Surrogate-model predictions

monoclinic HfO2, Hf-site Ag paired with Hf-site Mn (Ag_Hf–Mn_Hf) | ML-estimated hybrid DFT (HSE06) (remark: shallow levels aren't counted) | acceptor level (0/-) above Ev 1.18 eV
wurtzite AlN (P63mc), As on N's site next to C on Al's site | surrogate hybrid DFT (HSE06) (remark: shallow levels aren't counted) | transition level (3+/+) above Ev 0.78 eV
cubic C (Fd-3m), substitutional Ge atom paired with a substitutional Zn atom (Ge_C–Zn_C) | ML-hybrid DFT (HSE06) (remark: shallow levels aren't counted) | acceptor level (0/-) above Ev 3.87 eV
c-Si, substitutional Pt atom paired with Ni at an interstitial site (Pt_Si–Ni_i) | estimated hybrid DFT (HSE06) | binding energy of the complex for neutral pair from neutral constituents (energy cost of separating the pair) 0.53 eV
cuprite Cu2O, Cu-site La paired with Cu-site Nb (La_Cu–Nb_Cu) | ML-estimated hybrid DFT (HSE06) | binding energy of the complex for (La_Cu-Nb_Cu)^{4+} from La_Cu^{2+} + Nb_Cu^{2+} (energy cost of separating the pair) -1.58 eV
α-Al2O3 (R-3c), Se on O's site next to interstitial F | ML-estimated hybrid DFT (HSE06) (remark: shallow levels aren't counted) | double donor level (2+/+) below Ec 6.89 eV
monoclinic HfZrO4 (Pc), Zr-site Ti paired with N at an interstitial site (Ti_Zr–N_i), an ordered alloy | ML-predicted hybrid DFT (HSE06) | binding energy of the complex for neutral pair from neutral constituents (energy cost of separating the pair) 0.32 eV
InGaZnO4 (P2/m), Sc on Ga's site next to interstitial O, an ordered alloy | ML-estimated hybrid DFT (HSE06) | binding energy of the complex for (Sc_Ga-O_i)^{2-} from Sc_Ga^{0} + O_i^{2-} (energy cost of separating the pair) 0.56 eV